Estimated by a model fitted to DFT

When a complex of As replacing an O atom and a Li_Hf substitution in polar orthorhombic HfO2 is calculated with ML-HSE06, the binding energy of the pair in charge state +2 is 5.09 eV.
We ran ML-HSE06 on B on the Ca site paired with Se substituting for F in CaF2 [Fm-3m] and found that its binding energy (positive if they attract) (between neutral defects) is 5.84 eV.